Estimates from a network trained on simulations for real and hypothetical materials:

crystal, method, remark, electron barrier from the first layer into the second [eV]
"β-Al0.5Ga1.5O3–β-AlIn0.5Ga0.5O3 heterointerface, coherently strained to (−201)-oriented β-Al0.5Ga1.5O3", an ML model of a dielectric-dependent hybrid + spin-orbit coupling, this method failed a lab check, -0.12